ML estimates for materials that may not exist (not first-principles results)

Mn6NiGa [P4/mmm] by ML-DFT-r2SCAN → reflectance R(λ_dip) 47.4 %
Hf2TaY3 [Pnma] by ML-DFT-r2SCAN → speed of longitudinal sound waves 3.68 km/s
YAu3Ba4 [R3m] by ML-DFT-r2SCAN → mass density 6.31 g/cm^3
calcium ferrite-type SrIn2O4 by ML-DFT-HSE06 → predicted direct gap Eg^dir 3.59 eV
RbNa3GaFe3I16 [Amm2] by ML-r2SCAN+U+rVV10 → splitting between the top valence band and the next same-spin band 0.015 eV
Ca2Si3InAl4 [Cm] by ML-DFT-r2SCAN → ε2^inter(1.5 eV) 25.8
IrYAu3 [Cmcm] by ML-DFT-r2SCAN → B/G ratio 4.03
Zr2NiGe2 [C2/m] by ML-DFT-r2SCAN → ε2^inter(0.75 eV) 33.8
LaScVRu [Amm2] by ML-DFT-r2SCAN → TD 248 K
LiSH·H2O (20-1) surface [C2/m] by ML-DFT-r2SCAN → predicted energy gap at the surface 4.33 eV
CaZn6Cr2 [P4/mmm] by ML-DFT-r2SCAN → reflectance at 550 nm 62.7 %
Na6Er8O12(O2)3 [P-1] by ML-r2SCAN0 (remark: 4f levels left out) → predicted direct gap Eg^dir 6.07 eV
Ba3Tb2O5Cl2 [Cmc2_1] by ML-DFT-r2SCAN → elastic stiffness constant C12 52 GPa
YZr8Ti3N7 [Pmmn] by ML-DFT-r2SCAN → Debye-averaged speed of sound 4.50 km/s
PdIr2 [I4/mmm] by ML-DFT-r2SCAN → Young's modulus (Y) 399 GPa
AuTi2Ga2 [I-42d] by ML-r2SCAN+rVV10 → average volume per atom 16.5 A^3/atom